Estimates from a network trained on simulations for materials that may not exist

We ran ML-r2SCAN on the (011) surface of HfFe6Zn6 (space group Immm) and found that its E_vac − EF is 4.22 eV.

When the (201) face of Er5Pt3 intermetallic (space group P4/ncc) is calculated with ML-r2SCAN, the E_vac − EF is 3.26 eV.